Approximate values: calculated results with some random noise added.

The short answer is that the approximate r²SCAN with HSE06 band edges Schottky barrier height for holes for a Mo<sub>2</sub>B/O-terminated diamond(110) Schottky junction (remark: this method failed its lab check) is 2.50 eV.
For a crystalline Ir<sub>3</sub>Au/ZrO<sub>2</sub> gate stack (remark: a learned potential made the glass), we find the approximate r2SCAN meta-GGA unrelaxed work of adhesion to be 1.4 J/m².
Approximate PBE0 (−1/−2) CTL above the VBM for a V<sub>O</sub>-Y<sub>Hf</sub> pair in HfSiO<sub>4</sub> (hafnium orthosilicate) (I4<sub>1</sub>/amd, tetragonal): 7.6 eV.
The approximate HSE06 with spin–orbit coupling prediction for the conduction band discontinuity ΔE<sub>c</sub> (positive if higher in Al<sub>0.25</sub>Ga<sub>0.75</sub>Sb) of InAs0.9375Sb0.0625/Al0.25Ga0.75Sb on GaSb(001) is 1.1 eV.
The entry for lead substituted for germanium or silicon at the interface of Si<sub>0.5</sub>Ge<sub>0.5</sub> grown on Si(110) (1.19 x 10^14 cm^-2) (remark: the alloy is an ordered stand-in) records the approximate HSE06 hybrid DFT E(solute at interface) − E(solute in bulk Si<sub>0.5</sub>Ge<sub>0.5</sub>) as 0.0 eV.
For the conduction band discontinuity ΔE<sub>c</sub> (positive if higher in PbTi<sub>3</sub>O<sub>7</sub>) of PbTi<sub>3</sub>O<sub>7</sub>(001) deposited on WS<sub>2</sub>(0001), approximate r²SCAN+rVV10 with HSE06 band edges yields 1.28 eV.
With the approximate r2SCAN meta-GGA functional, the 3D migration energy E<sub>m</sub> (upper bound) for S diffusing interstitially in InGaZnO<sub>4</sub> (IGZO) (P2/m, monoclinic, ordered crystalline, charge state 0) works out to about 2.35 eV.
For a system consisting of diffusion of In-site Ti via In vacancies in In<sub>2</sub>O<sub>3</sub> (indium(III) oxide) (Ia-3, cubic, bixbyite, charge state -2) (remark: The lowest form's or the saddle's largest moves, in the smaller cell and then in HSE06, add up to over 0.8 Å, so HSE06's value is less sure), the approximate r2SCAN meta-GGA E<sub>m</sub> (3D) is 2.90 eV.
